A fitted model's guesses for known or invented materials.

1. Be$_5$Au contact on AlN(0001): ML-r²SCAN interface energy 1.36 J/m²
2. Cu$_3$Se$_2$ contact on H-terminated diamond(111): ML-r²SCAN interface energy -0.37 J/m²
3. ZrB$_{12}$ contact on InAlAs$_2$(110): ML-r²SCAN interface energy 1.63 J/m²
4. Pd3Sn on AlGaN2(0001): ML-r²SCAN interface energy 1.50 J/m²
5. LaPt$_5$ contact on diamond(111): ML-r²SCAN interface energy 3.66 J/m²
6. Nb2AlC on InAlP2(001): ML-r²SCAN interface energy 0.32 J/m²
7. HfAl3 on ZnO(000-1): ML-r²SCAN interface energy -3.74 J/m²
8. CoSi contact on AlAs(001): ML-r²SCAN interface energy 1.94 J/m²
9. V contact on BeTe(110): ML-r²SCAN interface energy 0.93 J/m²
10. HfGe2 on Ga2AsSb(110): ML-r²SCAN interface energy 0.62 J/m²
11. ScRh$_3$ contact on H-terminated diamond(100): ML-r²SCAN interface energy 1.85 J/m²
12. Cr on InP(110): ML-r²SCAN interface energy 1.16 J/m²